Estimates, from a fitted model

Each compound, then its ML-estimated band gap energy [eV]
Ag2Te2ReO4: 1.8
ZrPr2S5: 1.7
TbCsGeS4: 3.2
KB0.6Au0.4I4O12: 2.7
Ta0.1Nb0.9O2F: 3.3
HgCsSiO3: 3.4
Al4N0.3C2.7 (R-3m, rhombohedral): 2.2
La2S2.8O0.2: 2.8